formula, theory, remark, result
Si0.46875Ge0.46875Sn0.0625/Si on Ge(001), ML-HSE06 + SOC, this method failed a lab check, hole barrier from Si0.46875Ge0.46875Sn0.0625 into Si 0.26 eV
junction between In0.3125Ga0.6875As and Si0.5Ge0.5 (substrate: Ge(110)), ML-HSE06 + SOC, this method failed a lab check, hole barrier from In0.3125Ga0.6875As into Si0.5Ge0.5 -0.05 eV
junction between Hg0.3125Mg0.6875S0.75Se0.1875Te0.0625 and In0.5625Al0.4375As0.9375P0.0625 (substrate: InAs0.25P0.75(110)), ML-HSE06 + SOC, this method failed a lab check, hole barrier from Hg0.3125Mg0.6875S0.75Se0.1875Te0.0625 into In0.5625Al0.4375As0.9375P0.0625 -0.98 eV
junction between InAs and AlP0.3125Sb0.6875 (substrate: GaAs(001)), ML-HSE06 + SOC, this method failed a lab check, hole barrier from InAs into AlP0.3125Sb0.6875 -0.05 eV